Crystal & Space group & Case & Method & Remark & Result \\
\hline
MgZnSi$_{2}$O$_{6}$ (011) & Pbca, #61 & from the bulk band edges & ML-HSE06 & - & ionization energy 8.49 eV \\
Al–Si–Ta–O glass (16.2 at.% Al, 14.1 at.% Si, 4.9 at.% Ta and 64.8 at.% O) & - & - & ML-r2SCAN & a learned potential made the glass & estimated energy gap including band tails 3.93 eV \\
single-layer antimonene on an AuAl$_{2}$(111) electrode & - & - & ML-r²SCAN+rVV10 with HSE06 band edges & this method failed a lab check & Schottky barrier to the conduction band 0.73 eV \\
SrY$_{3}$Te$_{4}$ & I4/mmm, #139 & - & ML-r²SCAN+rVV10 & - & elastic shear modulus 28.9 GPa \\
AgMg(110)–BiOCl(001) interface & - & - & ML-r²SCAN+rVV10 & this method failed a lab check & work of separation W$_{sep}$ 0.38 J m⁻² \\
GaAs/In$_{0.5625}$Ga$_{0.4375}$P heterostructure on a (110) AlAs$_{0.66}$Sb$_{0.34}$ substrate & - & - & ML-HSE06 with spin–orbit coupling & this method failed a lab check & valence band lineup (GaAs measured from In$_{0.5625}$Ga$_{0.4375}$P) 0.45 eV \\
YTaI$_{8}$ (201) & Pnma, #62 & - & ML-r²SCAN+rVV10 & - & γ$_{surf}$ 0.15 J m⁻² \\
ditantalum pentoxide (30$\bar{1}$) & C2/m, #12 & from the bulk band edges & ML-r2SCAN & - & ionization energy 7.29 eV \\
Sr$_{2}$CdBiN (001) & P2$_{1}$/m, #11 & from the bulk band edges & ML-r²SCAN+rVV10 & - & ionization energy 2.49 eV \\
ScNi3Si2 & P6/mmm & - & ML-r2SCAN & - & ω$_{p}$ 4.66 eV \\
InSn$_{2}$SbSe$_{5}$ & Cmc2$_{1}$, #36 & - & ML-DD-r²SCANH with spin-orbit coupling & - & estimated E$_{gap}$ 1.16 eV \\
Ba$_{2}$MgAu$_{2}$Sn$_{3}$ & Cm, #8 & - & ML-r2SCAN & - & bulk modulus B$_{0}$ 46.8 GPa \\
Al(111)–LaScO$_{3}$(001) interface & - & - & ML-r²SCAN+rVV10 & this method failed a lab check & work of separation W$_{sep}$ 1.31 J m⁻² \\
Cs$_{3}$RbCr$_{2}$O$_{8}$ & I4/mmm, #139 & - & ML-r2SCAN & - & effective mass of electrons 5.0 m_e \\
Fm-3m Pt(100) on Pm-3m LaAlO3(110) & - & - & ML-r²SCAN+rVV10 with HSE06 band edges & this method failed a lab check & Schottky barrier to the conduction band 1.98 eV \\
I4/mmm NbGa3(001) on Fm-3m LiBr(100) & - & - & ML-r²SCAN+rVV10 with HSE06 band edges & this method failed a lab check & Schottky barrier to the conduction band 2.80 eV \\